Learned estimates of DFT results for known or invented materials (not simulated directly).

We ran ML-r2SCAN+rVV10 on amorphous Al52P25Si23 oxide (remark: a learned potential made the glass) and found that its Young's modulus is 82 GPa.